Estimates for ideal, clean interfaces

crystal  functional  W<sub>sep</sub> [J m-2]
Fm-3m LaMg<sub>3</sub>(111) grown on Im-3m Na(111)  ML-predicted r2SCAN+rVV10  0.82
I4/mcm Pt<sub>3</sub>Ge(211) grown on Fm-3m Pd(111)  ML-predicted r2SCAN+rVV10  3.47